Within ML-r²SCAN+rVV10, Sc$_2$PtP$_6$ (Cm) is found to have a ħω_p of 1.74 eV.